Estimates from a network trained on simulations for materials that may not exist (not simulated directly).

Pd(111) on Ti-ended TiB2(0001) (aluminium diboride structure) by ML-r²SCAN+rVV10 (remark: this method failed a lab check) → separation work 5.72 J/m2
Cu(111)/Nb-terminated 211 MAX-type Nb$_{2}$AlC(0001) by ML-r²SCAN+rVV10 (remark: this method failed a lab check) → separation work 4.31 J/m2